Crystal & Functional & Remark & ΔE$_v$ (film relative to the substrate) [eV] \\
\hline
Li$_2$AgSb(110) (F$\bar{4}$3m) on a Te(10$\bar{1}$0) (P3$_1$21) substrate & ML-r²SCAN+rVV10 with HSE06 band edges & - & 0.68 \\
R-3m CuAlO2(01-12) on Fd-3m Si(100) & ML-r²SCAN+rVV10 with HSE06 band edges & - & -1.54 \\
AlTaO$_4$(001) (Pbcn) on an Y$_2$O$_3$(110) (Ia$\bar{3}$) substrate & ML-r²SCAN+rVV10 with HSE06 band edges & - & -0.28 \\
P4/nmm SnO(001) on P63/mmc SrAgP(10-14), fit 2 & ML-r²SCAN+rVV10 with HSE06 band edges & - & -0.48 \\
Fd-3m MgSc2S4(100) on Fd-3m Gd2Ti2O7(100) & ML-r²SCAN+rVV10 with HSE06 band edges & 4f levels left out & 1.90 \\
LiAlSi(110) (F$\bar{4}$3m) on a CeO$_2$(111) (Fm$\bar{3}$m) substrate & ML-r²SCAN+rVV10 with HSE06 band edges & - & 2.64 \\
LaGaO$_3$(001) (Pnma) on a CuInSe$_2$(110) (I$\bar{4}$2d) substrate & ML-r²SCAN+rVV10 with HSE06 band edges & - & -2.73 \\
GeSe(100) (Pnma) on an InGaN$_2$(010) (Pmc2$_1$) [wurtzite (10-10)] substrate & ML-r²SCAN+rVV10 with HSE06 band edges & - & 1.08 \\
MgCl$_2$(0001) (P$\bar{3}$m1) on an InGaN$_2$(010) (Pmc2$_1$) [wurtzite (10-10)] substrate & ML-r²SCAN+rVV10 with HSE06 band edges & - & -3.47 \\
AlP(100) (F$\bar{4}$3m) on a CsCuO(100) (Cmcm) substrate & ML-r²SCAN+rVV10 with HSE06 band edges & - & -0.37 \\
P4/nmm BiOF(001) on Fm-3m MgO(100) & ML-r²SCAN+rVV10 with HSE06 band edges & - & -1.28 \\
GeTe(111) (Fm$\bar{3}$m) on a CuInSe$_2$(103) (I$\bar{4}$2d) substrate & ML-r²SCAN+rVV10 with HSE06 band edges & - & 0.72 \\